# Values estimated by a neural network for known or invented materials (not first-principles results)

Al3Sb/a-HfO2 interface by ML-DFT (r2SCAN) (remark: a learned potential made the glass; this method failed a lab check) -> effective work function 3.46 eV
Cu3Au (111) deposited on GaPO4 (01−12) by ML-r2SCAN+rVV10 with HSE06 band edges -> electron barrier 2.58 eV